Surrogate-model predictions for real and hypothetical materials (not calculations)

monoclinic La3YN4 in P2/c was studied in ML-r²SCAN, where its bulk modulus B equals 133 GPa.
ScAu3 in I4/mmm was studied in ML-r²SCAN, where its bulk modulus B equals 134 GPa.
Within ML-r²SCAN+rVV10, MgSeO3 in P21/m is found to have a bulk modulus B of 63 GPa.
Within ML-r²SCAN+rVV10, monoclinic RbThS2F in P21/m is found to have a bulk modulus B of 30.2 GPa.
monoclinic CrCo3As4 in Pm was studied in ML-r²SCAN+rVV10, where its bulk modulus B equals 124 GPa.
Within ML-r²SCAN, Mg2Cu6Ga5 in Pm-3 is found to have a bulk modulus B of 107 GPa.
Within ML-r²SCAN, V6NiAs in Pm-3 is found to have a bulk modulus B of 202 GPa.
Within ML-r²SCAN+rVV10, orthorhombic KLiS in Pnma is found to have a bulk modulus B of 30.7 GPa.
tetragonal Sc2Mn6Al7ZnTe in I4/mmm was studied in ML-r²SCAN, where its bulk modulus B equals 77 GPa.
monoclinic ScGa7Nb8O32 in Cm was studied in ML-r²SCAN+rVV10, where its bulk modulus B equals 160 GPa.
Within ML-r²SCAN, orthorhombic Al5Ge3 in Pmma is found to have a bulk modulus B of 75 GPa.
orthorhombic TiGa2SnN4 in Pmn21 was studied in ML-r²SCAN, where its bulk modulus B equals 137 GPa.
Within ML-r²SCAN+rVV10, tetragonal Hg6SiTe8 in P-42m is found to have a bulk modulus B of 35.1 GPa.
tetragonal Ca3HfRu4 in P4/mmm was studied in ML-r²SCAN, where its bulk modulus B equals 86 GPa.
Within ML-r²SCAN+rVV10, monoclinic NaMgBO3 in C2/c is found to have a bulk modulus B of 102 GPa.
hexagonal hafnium germanate (HfGeO4) in P63/mcm was studied in ML-r²SCAN+U, where its bulk modulus B equals 223 GPa.
Within ML-r²SCAN, monoclinic Ag2SnSb in C2/m is found to have a bulk modulus B of 64 GPa.
rhombohedral Ta6Cu2Ag10Mo3Ru3 in R-3m was studied in ML-r²SCAN, where its bulk modulus B equals 164 GPa.
SrLa2RuO6 in P21/c was studied in ML-r²SCAN, where its bulk modulus B equals 126 GPa.
Within ML-r²SCAN+rVV10, monoclinic Nb8Co3Sn3C18 in C2/m is found to have a bulk modulus B of 197 GPa.
Within ML-r²SCAN, trigonal Nb2NiPtGa2 in P-3m1 is found to have a bulk modulus B of 194 GPa.
tetragonal Y3HfMg2Ir6 in I41md was studied in ML-r²SCAN, where its bulk modulus B equals 151 GPa.
Within ML-r²SCAN, La4Au3Ge in P4/mmm is found to have a bulk modulus B of 69 GPa.
trigonal LiGe9Se18 in P-3m1 was studied in ML-r²SCAN+rVV10, where its bulk modulus B equals 31.4 GPa.